# Machine-learning estimates for known or invented materials (not calculations)

When monolayer PdS2 on HfTe2 is calculated with ML-r2SCAN+rVV10 with HSE06 band edges (remark: this method failed a lab check), the electron barrier is 0.87 eV.